NdCu4H8 (I4/mmm, no. 139) / ML-r2SCAN / elastic stiffness constant C66 27 GPa
Ti8Mn2Co (C2/m, no. 12) / ML-r2SCAN / elastic stiffness constant C66 58 GPa
SrFeZnO2 (I-4m2, no. 119) / ML-r2SCAN / elastic stiffness constant C66 52 GPa
La16MgCu4Ru (Cmmm, no. 65) / ML-r2SCAN / elastic stiffness constant C66 14 GPa
NiRh4Ge6 (I-42m) / ML-r2SCAN / elastic stiffness constant C66 61 GPa
Y2Ag3Au2 (Cmmm, no. 65) / ML-r2SCAN / elastic stiffness constant C66 38 GPa
Sc3InS6 (P21/m, no. 11) / ML-r²SCAN+rVV10 / elastic stiffness constant C66 32 GPa
Zr6P2O (C2/m, no. 12) / ML-r2SCAN / elastic stiffness constant C66 96 GPa
Y2Rh4P3 (I-4m2, no. 119) / ML-r2SCAN / elastic stiffness constant C66 77 GPa
NiC2N4H2 (Pnnm) / ML-r2SCAN / elastic stiffness constant C66 16 GPa
Co3Mn2O8 (P-1, no. 2) / ML-r²SCAN+U / elastic stiffness constant C66 101 GPa
Y2NiCuTa (P4/mmm, no. 123) / ML-r2SCAN / elastic stiffness constant C66 40 GPa
CaNiGa11 (C2/m) / ML-r2SCAN / elastic stiffness constant C66 25 GPa
BaThSb2 (I41/amd, no. 141) / ML-r2SCAN / elastic stiffness constant C66 29 GPa
Sc5AuAg4 (P4/mmm) / ML-r2SCAN / elastic stiffness constant C66 49 GPa
ZnCrBO4 (Pnma, no. 62) / ML-r²SCAN+U / elastic stiffness constant C66 78 GPa
CaRhIn2 (Pnma, no. 62) / ML-r2SCAN / elastic stiffness constant C66 37 GPa
La2AuAg (P4/mmm, no. 123) / ML-r2SCAN / elastic stiffness constant C66 22 GPa
Ca2Mg3Zn4 (Cmce, no. 64) / ML-r2SCAN / elastic stiffness constant C66 27 GPa
Y3Mn2Al4Co2 (P42/mmc, no. 131) / ML-r2SCAN / elastic stiffness constant C66 58 GPa
SrGa2(P2O7)2 (P-1, no. 2) / ML-r²SCAN+U / elastic stiffness constant C66 57 GPa
Te2TaMn3 (P4/mmm) / ML-r2SCAN / elastic stiffness constant C66 47 GPa
RhCu2Sc5 (I4/mmm, no. 139) / ML-r2SCAN / elastic stiffness constant C66 36 GPa
PtTiRuSe4 (Cm) / ML-r2SCAN / elastic stiffness constant C66 33 GPa